Note: every value here is a machine-learned estimate of the named method's result; none was calculated or measured. Some random noise has been added.

Estimated relaxed adhesion energy (work per area to split the interface, minimized over which surface keeps the impurity) for Si₂N₂O (110) coated with Pd (111), with 0.53 ML of Cr at the boundary (remark: not checked against measurements) (surrogate r2SCAN meta-GGA): 2.3 J/m^2.
Using surrogate r2SCAN meta-GGA, we find that the energy of segregation (dopant at the optimal interface site minus dopant in the semiconductor) for one Al atom in place of a host Ge atom sitting between the NiSi₂ film and the Ge (001) surface (remark: an idealized interface) is about -0.99 eV.
The short answer is that the surrogate r²SCAN+rVV10 relaxed interfacial work of separation for the Rh (111)/Sr-terminated SrHfO₃ (101) interface with 0.86 ML of Cr (remark: this method failed a lab check: a work of adhesion's change between two substrates) is 1.7 J/m^2.
For the F_Ge–La_Ge complex in Ge, the surrogate HSE06 hybrid DFT association energy (> 0 is attractive) for neutral defects is about 3.3 eV.
According to surrogate HSE06 hybrid DFT, the binding energy (positive if they attract) (between neutral defects) for the vacancy–Mn complex (v(Si)–Mn(Ge)) in zinc-blende Si₀.₅Ge₀.₅ (F4̄3m, no. 216, modeled as an ordered alloy) equals about 1.4 eV.
We report the surrogate r2SCAN meta-GGA segregation energy (dopant energy at the best interface site minus that inside the semiconductor) for the vanadium interstitial where Ta₅B₆ (relaxed from COD 1511648) meets Si (110) (remark: an idealized interface) as -2.0 eV.
Question: For the Pt_Ge-W_Si complex in zinc blende Si0.5Ge0.5 (F-43m, No. 216, ordered arrangement of the alloy atoms), what is the binding energy (positive if they attract) (between neutral defects) in surrogate HSE06 hybrid DFT? Answer: about 0.7 eV.
Based on surrogate HSE06 hybrid DFT, the total vacancy-dopant binding energy for a vacant site bordered by three S in substitutional positions in diamond cubic Si (Fd-3m) (remark: all defects neutral) is estimated at 8.13 eV.
For a system consisting of one vanadium atom in an interstitial position at the interface of Mo₃Ge on Si (001) (remark: an idealized interface), the surrogate r2SCAN meta-GGA best-site segregation energy (interface minus semiconductor interior) is -2.54 eV.
The surrogate r²SCAN+rVV10 data give the work of separation (relaxed separated slabs minus the joined interface, per unit area, with the impurity on its preferred side) for the Cu₃Au (111)/Al-terminated Ti₂AlN (0001) stack with a sheet density of 4.0e14 Zr atoms per cm² between the layers (remark: this method has passed no lab check, and failed one on pairs that react) as about 3.0 J/m^2.
If surrogate HSE06 hybrid DFT is used for interstitial Pd next to interstitial Pt in rhombohedral LaAlO3 (R-3c), the resulting binding energy (positive if they attract) (between neutral defects) is 1.37 eV.
If surrogate HSE06 hybrid DFT is used for the complex formed by an interstitial Fe atom and substitutional Mg on the In site in cubic indium(III) oxide, the resulting binding energy of the complex for neutral pair from neutral constituents (positive means attraction) is 3.17 eV.
Here the binding energy for neutral pair from neutral constituents (positive means attraction) for the (Ba(Ti) + Zr(Ti)) complex in rutile (titanium dioxide) is given by surrogate HSE06 hybrid DFT as -0.24 eV.
Going by surrogate r2SCAN meta-GGA, the segregation energy per dopant atom for the Li interstitial at the interface between amorphous Ho₂Si₂O₇ and Si (001) (remark: an idealized interface; a learned potential made the glass) should be -3.05 eV.
The surrogate r2SCAN meta-GGA prediction for the segregation energy per dopant atom of interstitial Na at the plane of contact between Mo₃Ge and Si (110) (remark: an idealized interface) is -1.67 eV.
